{"compound": "Sc2ZnF8", "space_group": "#12", "method": "ML-r²SCAN shifted to the HSE06 gap", "Δn (long-wavelength limit)": 0.046}
{"compound": "In3YSe6", "space_group": "#11", "method": "ML-r²SCAN+rVV10 shifted to the HSE06 gap", "Δn (long-wavelength limit)": 0.128}
{"compound": "C16H22O14Bi4Pr2", "space_group": "#2", "method": "ML-r²SCAN+rVV10 shifted to the HSE06 gap", "Δn (long-wavelength limit)": 0.082}
{"compound": "Bi4PbS2O15", "space_group": "R3m", "method": "ML-r²SCAN shifted to the HSE06 gap", "Δn (long-wavelength limit)": 0.037}
{"compound": "KNaAgAsSe4", "space_group": "Cc", "method": "ML-r²SCAN+rVV10 shifted to the HSE06 gap", "Δn (long-wavelength limit)": 0.175}
{"compound": "LuInAsP", "space_group": "#160", "method": "ML-r²SCAN+rVV10 shifted to the HSE06 gap", "Δn (long-wavelength limit)": 0.095}
{"compound": "SnCa4Se6", "space_group": "#9", "method": "ML-r²SCAN+rVV10 shifted to the HSE06 gap", "Δn (long-wavelength limit)": 0.032}
{"compound": "B16H40Br6Mg4O5", "space_group": "#82", "method": "ML-r²SCAN+rVV10 shifted to the HSE06 gap", "Δn (long-wavelength limit)": 0.0068}
{"compound": "RbNaSb2O4", "space_group": "C2", "method": "ML-r²SCAN shifted to the HSE06 gap", "Δn (long-wavelength limit)": 0.138}
{"compound": "AuAgRb2Cl6", "space_group": "#2", "method": "ML-r²SCAN+rVV10 shifted to the HSE06 gap", "Δn (long-wavelength limit)": 1.18}
{"compound": "CaLa2H4S2", "space_group": "P-1", "method": "ML-r²SCAN shifted to the HSE06 gap", "Δn (long-wavelength limit)": 0.051}
{"compound": "SrBa2SO6", "space_group": "#12", "method": "ML-r²SCAN shifted to the HSE06 gap", "Δn (long-wavelength limit)": 0.0083}
{"compound": "Na2AlO4B", "space_group": "#12", "method": "ML-r²SCAN shifted to the HSE06 gap", "Δn (long-wavelength limit)": 0.036}
{"compound": "C10H9F2Nb3O5", "space_group": "P-1", "method": "ML-r²SCAN+rVV10 shifted to the HSE06 gap", "Δn (long-wavelength limit)": 0.30}
{"compound": "CdTb2S4", "space_group": "#9", "method": "ML-r²SCAN+rVV10 shifted to the HSE06 gap", "Δn (long-wavelength limit)": 0.037}
{"compound": "CuSbP2O8", "space_group": "#11", "method": "ML-r²SCAN shifted to the HSE06 gap", "Δn (long-wavelength limit)": 1.02}
{"compound": "LaGd15Cu16O48", "space_group": "Fmmm", "method": "ML-r²SCAN+U shifted to the HSE06 gap", "Δn (long-wavelength limit)": 0.196}
{"compound": "Ga2Te3", "space_group": "#14", "method": "ML-r²SCAN+rVV10 shifted to the HSE06 gap", "Δn (long-wavelength limit)": 0.171}
{"compound": "CoCd(SO4)2", "space_group": "C2/m", "method": "ML-r²SCAN shifted to the HSE06 gap", "Δn (long-wavelength limit)": 0.029}
{"compound": "ordered SrSe0.75S0.25", "space_group": "#47", "method": "ML-r²SCAN+rVV10 shifted to the HSE06 gap", "Δn (long-wavelength limit)": 0.0013}
{"compound": "Lu2Cu4O5", "space_group": "P21/m", "method": "ML-r²SCAN shifted to the HSE06 gap", "Δn (long-wavelength limit)": 0.153}
{"compound": "Ag2HfK2Po4", "space_group": "#21", "method": "ML-r²SCAN+rVV10 shifted to the HSE06 gap", "Δn (long-wavelength limit)": 0.050}
{"compound": "Tl2PbUS4", "space_group": "P2/m", "method": "ML-r²SCAN+rVV10 shifted to the HSE06 gap", "Δn (long-wavelength limit)": 0.094}
{"compound": "BiDyCs2S4", "space_group": "#10", "method": "ML-r²SCAN shifted to the HSE06 gap + SOC", "Δn (long-wavelength limit)": 0.206}